In place of calculations or measurements, all entries below give a machine-learned model's estimate of what the named method would yield. Some random noise has been added.

As for one Ta atom in an interstitial position placed at the MoN (rock salt)-on-Si(110) interface (remark: an idealized interface), the segregation energy (best interface site versus semiconductor bulk, negative values favour pile-up) with estimated r2SCAN comes out at about -1.0 eV.
Estimated r2SCAN predicts the interfacial dopant segregation energy for an interface between a-Tb2O3 and Si(100) containing the Ni_i defect (remark: an idealized interface; a learned potential made the glass) to be 0.06 eV.
Within the estimated r2SCAN approximation, the segregation energy (dopant energy at the best interface site minus that inside the semiconductor) for the Ni interstitial where Nb meets Si(110) (remark: an idealized interface) takes the value -2.1 eV.
In the case of one Na atom in an interstitial position in the interfacial region of Ta5Si3/SiGe(100) (remark: an idealized interface), the segregation energy (negative when the best interface site is more stable than a site inside the semiconductor) from estimated r2SCAN is -1.7 eV.
For the interfacial dopant segregation energy of the Mn interstitial at the interface between V2H and Si(100) (remark: an idealized interface), estimated r2SCAN yields -3.36 eV.
We report the estimated r2SCAN dopant segregation energy (positive if the dopant prefers the semiconductor interior to every interface site) for one Si atom in place of a host Ge atom at the PdGe/Ge(100) interface (remark: an idealized interface) as -0.1 eV.
Result for Ge occupying one Si site at the interface of ScZn on Si(100) (remark: an idealized interface), estimated r2SCAN level, best-site segregation energy: -0.3 eV.
[estimated r2SCAN] The segregation energy (dopant energy at the best interface site minus that inside the semiconductor) for Se on a host lattice site where a-In0.8Nb0.2O1.7 meets Si(100) (remark: an idealized interface; a learned potential made the glass) is -1.3 eV.
Within the estimated r2SCAN approximation, the solute segregation energy (energy with the dopant at its preferred interface site less that with it in the semiconductor) for Zr at an interstitial site at the buried interface of Nb3Pt-covered Si(100) (remark: an idealized interface) takes the value about -3.1 eV.
For a single Au interstitial at the junction of RhGe and SiGe(110) (remark: an idealized interface), the segregation energy per dopant atom expected from estimated r2SCAN is -2.9 eV.
